In place of calculations or measurements, all entries below give a machine-learned model's estimate of what the named method would yield. Some random noise has been added.

Going by ML-predicted r2SCAN, the relaxed separation work (lower of the values for leaving the impurity on the film or on the substrate) for an overlayer of TiN(001) on W5Si3-type Mo5Si3(101) with 1.2e15 atoms/cm² of Cl at the buried interface (remark: not checked against measurements) should be 1.32 J/m2.
The predicted interstitial trapping energy (energy before capture minus energy after, neutral charge states throughout) for the complex formed when an interstitial C atom joins the dopant-decorated vacancy C3V in germanium, using ML-predicted HSE06, is 4.9 eV.
Note that the ML-predicted r2SCAN dopant segregation energy (best interface site relative to the semiconductor interior, negative if the interface is preferred) for the amorphous Ca0.8Ge0.2O1.2/SiGe(001) heterointerface hosting the Ni interstitial (remark: an idealized interface; a learned potential made the glass) is about -0.2 eV.
Method: ML-predicted r2SCAN+rVV10; property: relaxed separation work (lower of the values for leaving the impurity on the film or on the substrate); structure: a layer of Ti(0001) on a substrate of BaO-ended cubic perovskite-type BaZrO3(001) with a sheet density of 1.1e15 S atoms per cm² sandwiched between them (remark: this method failed a lab check: a work of adhesion's change between two substrates); value: about 1.0 J/m2.
The neutral-pair binding energy for a single Ni interstitial adjacent to a single Pd interstitial in wurtzite BeO, according to ML-predicted HSE06, is 2.4 eV.
System: MgF2(101) (rutile structure) coated with Rh(111), with Cl at a coverage of 0.29 ML at the boundary (remark: this method failed a lab check: a work of adhesion's change between two substrates); functional: ML-predicted r2SCAN+rVV10; relaxed work of separation (cost per unit area of detaching the film, with the impurity on the more favourable face): 0.60 J/m².
For the neutral complex binding energy for a defect pair in germanium with a single Mn interstitial next to a single Ru interstitial, the ML-predicted HSE06 value is 1.6 eV.
The binding energy for Ta on the Zn sublattice with C on the Te sublattice as its nearest neighbour in zinc-blende ZnTe (remark: all defects neutral), according to ML-predicted HSE06, is 3.7 eV.
For the neutral-pair binding energy for the Hf_i defect and an interstitial Zr atom side by side in BAs (F-43m), the ML-predicted HSE06 value is 2.2 eV.
With exchange and correlation described by ML-predicted HSE06, the association energy (energy released on pairing, with all species neutral) for interstitial Ta adjacent to Y at a site normally held by Sn in litharge-type SnO is 0.6 eV.
The ML-predicted HSE06 neutral binding energy (referenced to the two isolated neutral defects, positive if pairing is favoured) for cubic BN containing substitutional Cl on the N site and one S atom in an interstitial position as nearest neighbours is 2.58 eV.
Property: segregation energy; system: substitutional N on the Si site at the plane of contact between Sr and Si(111) (remark: an idealized interface); ML-predicted r2SCAN value: -2.3 eV.
The table lists the ML-predicted r2SCAN segregation energy (negative when the best interface site is more stable than a site inside the semiconductor) for the In_Si substitutional defect in the interfacial region of PdIn/SiGe(001) (remark: an idealized interface) as -1.3 eV.
Estimated pair binding energy (neutral charge states, negative if unbound) for a complex of Cd on the Si sublattice and the Cr interstitial at nearest-neighbour separation in SiGe, ordered as zinc blende (the real alloy is random) (ML-predicted HSE06): 1.8 eV.
ML-predicted HSE06 | Nb at an interstitial site as a nearest neighbour of Ta at an interstitial site in cuprite Cu2O (remark: all defects neutral) | pairwise binding energy | about 0.38 eV
As for the first-neighbour pair formed by substitutional Ga and the Na_i defect in germanium, the pair binding energy (neutral charge states, negative if unbound) with ML-predicted HSE06 comes out at 1.3 eV.
In ML-predicted HSE06, the pair stabilization energy (energy saved by combining two neutral defects into a neutral complex) associated with Si (Fd-3m) with a single Al atom replacing Si sitting right next to substitutional Ag on the Si site is about 0.54 eV.
